Crystal & Symmetry & System & Theory & Remark & Result \\
\hline
SrAg2Sn2 & C2/m & - & ML-r2SCAN & - & Drude plasma frequency 5.09 eV \\
LiInAl4Se8 & R3m & - & ML-r2SCAN & - & ε_elec from r2SCAN 7.02 \\
Cs15As6ICl2 & Pnna & - & ML-r2SCAN+rVV10 & - & rigidity modulus 6.3 GPa \\
Li2YSiN3 & C2/m & N vacancy (V_N) & ML-DD-RSH-CAM & further charges may be stable & donor level (+/0) above Ev 3.86 eV \\
CaSi(PrO3)2 & R-3 & neutral O vacancy, O-rich & ML-r2SCAN & - & formation enthalpy 6.58 eV \\
C8H7NO4S & P-1 & - & ML-HSE06 & - & predicted VBM–CBM gap 3.49 eV \\
Cs2PtP2 & Cmcm & - & ML-r2SCAN & without LO-TO splitting & highest phonon wavenumber at q = 0 (without LO–TO splitting) 521 1/cm \\
amorphous Si0.6B0.22Na0.12Nb0.06O1.74 & - & - & ML-r2SCAN & a learned potential made the glass & εs 4.74 \\